These calculated values have been blurred a little, so none is exact

monoclinic HfO2, Mg on Hf's site next to Mg on Hf's site; approximate HSE06 (remark: Mg_Hf–Mg_Hf(-4) may not be converged); equilibrium binding energy at mid-gap: -0.69 eV